Estimated by a model fitted to DFT

Task: estimate the estimated r²SCAN+rVV10 result for the tetragonal TiAl₃(001)/chalcopyrite CuInTe₂(001) interface (remark: this method failed a lab check: work of separation).
Answer: ideal work of separation (W_sep) 2.01 J/m^2